compound & method & unrelaxed W$_{sep}$ [J/m²] \\
\hline
ZrC(100)/1L PtSe$_{2}$ contact & ML-r²SCAN+rVV10 & 0.8 \\